ML estimates for materials that may not exist (not calculations).

Calculations on Hf6Sb5 [I4/mmm] with ML-r2SCAN yield a K0 of 101 GPa. Calculations on a neutral Ag vacancy in CaAg2S2 [P-3m1] (Ag-rich) with ML-r2SCAN yield a defect formation energy of 0.74 eV. With ML-r2SCAN, we obtain for C7H6BNO2 [C2] (at 300 K) a κL (isotopically pure) of 2.38 W/m-K. With ML-r²SCAN+rVV10, we obtain for the (001) KNaTe surface [P4/nmm] a VBM depth below vacuum of 3.61 eV. With ML-r2SCAN, we obtain for NbBO4 [P-1] (remark: without LO-TO splitting) a maximum zone-center phonon frequency (no LO-TO splitting) of 1117 cm^-1. With ML-r²SCAN+rVV10, we obtain for AlSeS3 [P2_1/c] a me* of 0.72 mₑ. Calculations on Nb2Se2F3 [P-1] with ML-r²SCAN+U and HSE06 yield an εs of 10.9. Calculations on a Re self-interstitial in PdRe2O8 [C2] (in the growth limit that most favours this defect) with ML-r²SCAN with HSE06 band edges (remark: further charges may be stable) yield a formation energy (EF = Eg/2) of 6.03 eV. With ML-r2SCAN, we obtain for the (10-10) Na3O surface [P-31m] a surface energy γ of 0.23 J/m^2. With ML-r2SCAN, we obtain for Sc3Rh2In4 [C2/m] a plasma frequency ωp of 3.01 eV. With ML-r2SCAN, we obtain for Ba3Ag2Ga4 [C2/m] an estimated energy band gap of 0.00 eV. Calculations on the (010) Tl2CaHgF6 surface [P-1] with ML-r2SCAN yield a surface energy γ of 0.25 J/m^2. With ML-r2SCAN, we obtain for a film of Mn3Ta on HfO2, with 7 interfacial O atoms per nm² (remark: a learned potential made the glass; this method failed a lab check) an EWF of 4.41 eV. With ML-r²SCAN, from the Fermi surface, we obtain for Ti8GeSb3N2 [Fd-3m] a mean plasma energy ħω_p of 1.91 eV. Calculations on CsRb2NaO4 [I-4m2] with ML-r2SCAN yield a hole effective mass mp* of 7.2 mₑ. With ML-r2SCAN, we obtain for La4Ge4Mo4PC [I4/mmm] an enthalpy of formation of -0.70 eV atom⁻¹. Calculations on the (061) La3Pd4 surface [Cmcm] with an ML model of the study of adsorption in HSE06+D4 (starting from r²SCAN's structures) yield an energy change on chlorine adsorption using the HSE06 hybrid functional with Grimme's D4 dispersion of -2.89 eV. Calculations on Na5Nd3Bi2O10 [P-1] with ML-r²SCAN+rVV10, quasi-harmonic to first order yield a direction-averaged linear expansion coefficient αL(300 K) computed with the r2SCAN functional of 8.4 ×10⁻⁶ K⁻¹. Calculations on La7NBr12 [R-3] with ML-r2SCAN yield a resistivity ρ at 300 K of 238 μΩ·cm. Calculations on In2W3O12 [Ia-3d] with ML-PBE0 yield an estimated energy band gap of 6.83 eV. With ML-r2SCAN, we obtain for CaLa3Ni2 [C2/m] a plasma frequency ωp of 2.12 eV. Calculations on monolayer WS2 supported on Cu(111) with ML-r²SCAN+rVV10 yield an ideal work of separation (unrelaxed) of 0.83 J/m^2. With ML-r2SCAN, we obtain for the (101) NiHf3S6 surface [Pnma] (from the bulk band edges) a VBM depth below vacuum of 5.16 eV. With ML-HSE06, we obtain for interstitial Ba in BaZnP2O7 [P-1] (remark: further charges may be stable) an E(0/+) - E_VBM of 4.49 eV.